{"formula": "indium titanate", "sg": "Pnma, no. 62", "xc": "ML-r2SCAN meta-GGA", "direction-averaged coefficient of linear thermal expansion (CLTE) at 300 K [×10⁻⁶ K⁻¹]": 6}
{"formula": "YZnPO", "sg": "R-3m", "case": "Zr on Y's site", "xc": "ML-DD-RSH-CAM", "remark": "further charges may be stable", "charge-state transition level (0/-) referenced to the VBM [eV]": 1.9}
{"formula": "HfMo6S8", "sg": "R-3", "case": "Hf on S's site", "xc": "ML-DD-RSH-CAM", "remark": "further charges may be stable", "charge-state transition level (0/-) referenced to the VBM [eV]": 0.9}
{"formula": "Ba2Gd2TeSeO12", "sg": "I-42m, no. 121", "xc": "ML-r2SCAN meta-GGA", "low-frequency dielectric constant": 13}